Crystal	Space group	Method	Vibrational free energy (1000 K) [meV/atom]
SbOF3	P1	ML-r2SCAN+rVV10	-253